- rhombohedral Te (space group R-3m), dilute Al impurity: ML-r2SCAN+rVV10 solution energy relative to the elemental solute -0.6 eV